Surrogate-model predictions

orthorhombic SrNbO3(010)/orthorhombic Cu3Sn(001)
functional: estimated r²SCAN+rVV10
work of interfacial separation: 1.36 J/m2

β-Lu2Si2O7(110)/hexagonal TlInS2(0001)
functional: estimated r²SCAN+rVV10
work of interfacial separation: 0.28 J/m2